Learned estimates of DFT results (not simulated directly)

Q: What does ML-r2SCAN meta-GGA give for P0.53In0.47O2.03 glass (remark: a learned potential made the glass)?
A: The low-frequency dielectric constant is 8.9.